Learned estimates of DFT results for possibly hypothetical materials (not calculations)

Within ML-DFT-r2SCAN, the amorphous SiO2–Ru3La interface (remark: a learned potential made the glass) is found to have an unrelaxed W_sep of 1.6 J/m².
Within ML-DFT-r2SCAN, the amorphous HfO2–PtTi interface (remark: a learned potential made the glass) is found to have an unrelaxed W_sep of 3.3 J/m².
Within ML-DFT-r2SCAN, the amorphous Al2O3–crystalline TiZrN2 interface (remark: a learned potential made the glass) is found to have an unrelaxed W_sep of 1.6 J/m².
Within ML-DFT-r2SCAN, BaV on amorphous HfO2 (remark: a learned potential made the glass) is found to have an unrelaxed W_sep of 2.5 J/m².